Estimates, from a fitted model

Columns: ML-estimated energy gap [eV]; ML-estimated formation enthalpy [eV/atom]; ML-estimated bulk modulus [GPa]
CaCsSbSe3 = 1.76 -1.24 22.3
Ce0.98Ir0.02O2 = 3.08 -3.75 209
Sn0.8Ge0.2O2 = 3.82 -1.96 215
AlV(SO4)2 = 2.85 -2.06 30.7
Na7NbN4 = 2.08 -0.49 54
KP3.4S0.6BrO6 (P6/mmm) = 4.73 -1.94 17.7
KNaZnS2 = 3.46 -1.27 31.9
Ca3HoB3O9 = 6.46 -3.28 103
Pd3WO6 = 1.51 -1.20 147
La2O2(CI2) = 3.45 -2.43 31.9
BiSbTeS2 = 0.42 -0.27 40.1
BaLi2Nb2O7 = 3.38 -2.92 103
Rb2PdCl4 (P4/mmm) = 1.96 -1.65 13.5
Ag4CuCl6 = 2.04 -0.66 34.8
Nd0.3Ho0.7NaS2 = 3.64 -2.08 47.7
AlSI3O2 = 2.71 -1.14 11.5